| compound | space group | case | theory | remark | result |
|---|---|---|---|---|---|
| Pt(001)/NaTaO$_3$(001) (orthorhombic perovskite structure) | - | - | ML-r2SCAN+rVV10 with HSE06 band edges | - | electron barrier 1.0 eV |
| Pd(001) on MoSi-ended Mo5Si3(110) (W5Si3 structure) | - | - | ML-r2SCAN+rVV10 | this method failed a lab check | work of separation 4.7 J/m² |
| MgZrAu | P63/mmc | (10-12) surface | an ML model of the study of adsorption in HSE06 (starting from r2SCAN's structures) | - | adsorption energy of OH by HSE06 -2.1 eV |
| YSc3Co6Si2 | R-3m | - | ML-DFT-r2SCAN | - | plasma frequency 2.6 eV |
| ML GeSe on a Zn(0001) electrode | - | - | ML-r2SCAN+rVV10 | - | unrelaxed work of separation 0.6 J/m² |
| SiGe | F-43m | (311) surface | ML-DFT-r2SCAN | - | surface energy 1.4 J/m2 |
| amorphous Ge$_{23}$Sb$_{20}$Te$_{36}$Se$_{21}$ (at.%) | - | - | ML-r2SCAN+rVV10 | a learned potential made the glass | Young's modulus 22 GPa |
| LaIr$_3$B$_4$ | P6$_3$/m | neutral vacancy on the iridium sublattice (V$_{Ir}$), under iridium-rich conditions | ML-DFT-r2SCAN | - | defect formation energy 3.2 eV |
| Rb$_2$TlInCl$_4$ | P2/m | - | ML-r2SCAN+rVV10 | - | estimated band gap 3.3 eV |
| Pr$_2$CuGe$_3$ | P-31m | - | ML-r2SCAN+rVV10 | 4f levels left out | estimated band gap 0.0 eV |
| YNi3 on BAs(110) | - | - | ML-DFT-r2SCAN | - | interface energy 0.1 J/m² |
| amorphous Si$_{0.59}$Ca$_{0.26}$B$_{0.15}$O$_{0.76}$N$_{0.6}$ | - | - | ML-r2SCAN+rVV10 | a learned potential made the glass | formation energy -2.2 eV/atom |
| AlN(0001)–Sc$_3$In interface | - | - | ML-DFT-r2SCAN | - | interface energy 0.5 J/m² |
| MnNiTiP$_4$ | Cm | - | ML-DFT-r2SCAN | - | plasma frequency 2.5 eV |
| monolayer PdS2 on Ni(100) | - | - | ML-r2SCAN+rVV10 | - | unrelaxed work of separation 2.7 J/m² |
| Y2Ho2Te5 | Pmc21 | - | ML-r2SCAN+rVV10 | 4f levels left out | estimated band gap 0.0 eV |
| Tb6FeSb2 | P-62m | (10-10) surface | ML-r2SCAN+rVV10 | - | work function 3.2 eV |
| bilayer NaW2O2Br6 | - | - | ML-r2SCAN+rVV10 | this method failed a lab check | work of separation 0.24 J/m² |
| Ba$_2$NiRhZn$_6$ | P2/m | - | ML-DFT-r2SCAN | - | plasma frequency 3.2 eV |
| CaPtAu$_2$Ga$_4$ | R-3m | - | ML-DFT-r2SCAN | - | plasma frequency 5.8 eV |
| Be(0001)/AlF$_3$(10−10) (rhombohedral trifluoride structure) | - | - | ML-r2SCAN+rVV10 | this method failed a lab check | work of separation 0.2 J/m² |
| Y$_2$Ni$_3$Ge | P6$_3$/mmc | - | ML-DFT-r2SCAN | - | energy of formation -0.5 eV/atom |
| Tc in Al at 400 K | - | - | ML-DFT-r2SCAN | - | free energy of segregation to grain boundaries -0.3 eV |
| Ti$_2$Co$_4$GaGe | P4/mmm | - | ML-DFT-r2SCAN | - | estimated band gap 0.0 eV |